Machine-learning estimates, not calculations

Formula & Functional & Remark & Ideal work of separation [J m⁻²] \\
\hline
hexagonal TiSe (10-10)/hexagonal NbN (10-11) junction & estimated r2SCAN+rVV10 & - & 2 \\
cubic BeS (110)/zinc-blende AlSb (110) junction & estimated r2SCAN+rVV10 & - & 0.2 \\
hexagonal C (0001)/trigonal PtSe$_2$ (0001) junction & estimated r2SCAN+rVV10 & - & 0.3 \\
tetragonal ZrO$_2$ (001)/monoclinic Cu$_2$SiS$_3$ (010) junction & estimated r2SCAN+rVV10 & - & 0.8 \\
P6/mmm La10Si8O3(10-10) on P-6m2 ZrTe(10-11) & estimated r2SCAN+rVV10 & - & 1.8 \\
Fd-3m CoAl2O4(100) on P21/c Pb2O3(10-1) & estimated r2SCAN+rVV10 & - & 1.4 \\
cubic Fe (110)/hexagonal Ti$_2$InN (0001) junction & estimated r2SCAN+rVV10 & - & 5 \\
cubic HfRu (100)/β-Mo$_2$N (001) junction & estimated r2SCAN+rVV10 & - & 4.3 \\
δ-Ni$_2$Si (100)/cubic YZn (111) junction & estimated r2SCAN+rVV10 & - & 3.5 \\
hexagonal Sr (0001)/rhombohedral Ti$_5$Al$_2$C$_3$ (0001) junction & estimated r2SCAN+rVV10 & - & 1.8 \\
Pt (111)/Ta-terminated ε-Fe2N-structured Ta$_2$N (0001) stack & estimated r2SCAN+rVV10 & this method has passed no lab check, and failed one on pairs that react & 6.5 \\
R-3m B(01-12) on Pnma SrCaSn(100) & estimated r2SCAN+rVV10 & - & 2 \\
orthorhombic VB (111)/tetragonal La$_2$O$_2$Te (101) junction & estimated r2SCAN+rVV10 & this method failed a lab check: work of separation & 1 \\
tetragonal MgF$_2$ (100)/rhombohedral CuRhO$_2$ (01-12) junction & estimated r2SCAN+rVV10 & - & 0.9 \\
hexagonal Mo$_2$GaC (10-10)/antifluorite Mg$_2$Si (110) junction & estimated r2SCAN+rVV10 & this method failed a lab check: work of separation & 1.8 \\
Pm-3m NdCd(100) on F-43m SiC(100) & estimated r2SCAN+rVV10 & this method failed a lab check: work of separation & 4.2 \\
P4/nmm LaOCl(001) on Pnnm OsP2(101) & estimated r2SCAN+rVV10 & - & 0.7 \\
tetragonal FePt (001)/fluorite-type PrH$_2$ (111) junction & estimated r2SCAN+rVV10 & - & 3.2 \\
Fd-3m TiW(111) [bcc (111)] on R-3m KHoS2(10-14) & estimated r2SCAN+rVV10 & this method failed a lab check: work of separation & 1.8 \\
tetragonal HgCdTe$_2$ (100) [zincblende (110)]/cubic ZnGa$_2$O$_4$ (110) junction & estimated r2SCAN+rVV10 & - & 0.6 \\
orthorhombic Te$_2$SO$_7$ (010)/hexagonal BeO (11-20) junction & estimated r2SCAN+rVV10 & - & 0.3 \\
tetragonal ZnSnAs$_2$ (100)/orthorhombic CaZrO$_3$ (010) junction & estimated r2SCAN+rVV10 & - & 1.1 \\
cubic La (111)/ZrSi2-type HfGe$_2$ (010) junction & estimated r2SCAN+rVV10 & - & 3.1 \\
R-3m TlBiS2(0001) on I4/mmm Bi2O2Te(112) & estimated r2SCAN+rVV10 & - & 0.4 \\
Zr (0001)/ruthenium diboride-structured RuB$_2$ (210) stack & estimated r2SCAN+rVV10 & this method has passed no lab check, and failed one on pairs that react & 4.7 \\
C15 YNi$_2$ (110)/cubic ZrB$_{12}$ (110) junction & estimated r2SCAN+rVV10 & - & 4.6 \\
orthorhombic Si$_2$N$_2$O (110)/rhombohedral GaF$_3$ (01-12) junction & estimated r2SCAN+rVV10 & - & 1.7 \\
P4/mmm MnIr(110) on R-3m Sr2NI(0001) & estimated r2SCAN+rVV10 & this method failed a lab check: work of separation & 0.6 \\
rhombohedral Bi$_4$Se$_3$ (0001)/anti-ThCr2Si2-type Gd$_2$BiO$_2$ (001) junction & estimated r2SCAN+rVV10 & - & 2.1 \\
hexagonal Ho (0001)/cubic AcH$_2$ (111) junction & estimated r2SCAN+rVV10 & - & 1.7 \\
Im-3m Fe(110) on Fm-3m Co2MnSi(111) & estimated r2SCAN+rVV10 & - & 4.7 \\
In (101)/Fe2P-structured Pd$_2$Si (0001) stack & estimated r2SCAN+rVV10 & this method has passed no lab check, and failed one on pairs that react & 2.1 \\